Machine-learning estimates, not calculations

Calculations on RuB2(001) on top of BaMg2As2(10-11) with ML-r²SCAN+rVV10 (remark: this method failed a lab check: work of separation) yield an interfacial work of separation of 1.91 J/m².
Calculations on Zr(0001) on top of K(110) with ML-r²SCAN+rVV10 yield an interfacial work of separation of 0.94 J/m².
With ML-r²SCAN+rVV10, we obtain for Pm-3n V3Sb(110) on P43212 ZnP2(001) (remark: this method failed a lab check: work of separation) an interfacial work of separation of 3.65 J/m².
Calculations on W5Si3(100) on top of RbDyS2(0001) with ML-r²SCAN+rVV10 (remark: this method failed a lab check: work of separation) yield an interfacial work of separation of 0.35 J/m².
With ML-r²SCAN+rVV10, we obtain for TaP(103) on top of Co2AlSi2(0001) an interfacial work of separation of 2.32 J/m².
With ML-r²SCAN+rVV10, we obtain for CoGe2(111) on top of Sn(110) an interfacial work of separation of 1.6 J/m².
With ML-r²SCAN+rVV10, we obtain for Cu6Sn5(110) on top of TaNi3(100) an interfacial work of separation of 2.93 J/m².
Calculations on PdS(110) on top of CdF2(110) with ML-r²SCAN+rVV10 yield an interfacial work of separation of 0.41 J/m².
With ML-r²SCAN+rVV10, we obtain for AgAlTe2(110) on top of TaRuSb(110) an interfacial work of separation of 1.86 J/m².
With ML-r²SCAN+rVV10, we obtain for Ag(001) on LiTaO3(11−20) (lithium niobate structure) (remark: this method failed a lab check: a work of adhesion's change between two substrates) an interfacial work of separation of 0.77 J/m².
With ML-r²SCAN+rVV10, we obtain for I4/mcm Zr2Ni(110) on C2/m NbAs2(10-1) an interfacial work of separation of 3.35 J/m².
Calculations on Co2MnSi(110) on top of PrCd(100) with ML-r²SCAN+rVV10 yield an interfacial work of separation of 3.2 J/m².
With ML-r²SCAN+rVV10, we obtain for Ti3InN(111) on top of Nb5N6(0001) an interfacial work of separation of 2.4 J/m².
Calculations on Ca2Nb2O7(110) on top of NaBr(110) with ML-r²SCAN+rVV10 yield an interfacial work of separation of 0.36 J/m².
With ML-r²SCAN+rVV10, we obtain for ZnRh2O4(110) on top of ZnTe(100) an interfacial work of separation of 1.72 J/m².
Calculations on Fm-3m Co2FeAl(111) on Pm-3n Mo3Si(111) with ML-r²SCAN+rVV10 yield an interfacial work of separation of 5.42 J/m².
Calculations on P-6m2 ZrTe(10-11) on R-3c Al2O3(01-12) with ML-r²SCAN+rVV10 (remark: this method failed a lab check: work of separation) yield an interfacial work of separation of 1.24 J/m².
Calculations on BaTe2(112) on top of Ag3AsS4(110) with ML-r²SCAN+rVV10 yield an interfacial work of separation of 0.55 J/m².
With ML-r²SCAN+rVV10, we obtain for NdOCl(001) on top of Al5C3N(0001) an interfacial work of separation of 0.29 J/m².
Calculations on Sn(100) on top of TaRuSb(110) with ML-r²SCAN+rVV10 (remark: this method failed a lab check: work of separation) yield an interfacial work of separation of 1.97 J/m².
Calculations on Rh2O3(100) on top of ScAlN2(010) [wurtzite (10-10)] with ML-r²SCAN+rVV10 yield an interfacial work of separation of 2.82 J/m².
With ML-r²SCAN+rVV10, we obtain for Fm-3m HfB12(100) on Pm-3m TbMg(100) an interfacial work of separation of 4.35 J/m².
Calculations on P6/mmm YGa2(10-11) on Fm-3m ScAs(100) with ML-r²SCAN+rVV10 yield an interfacial work of separation of 1.54 J/m².
Calculations on Ti3AlN(100) on top of YP(100) with ML-r²SCAN+rVV10 yield an interfacial work of separation of 2.72 J/m².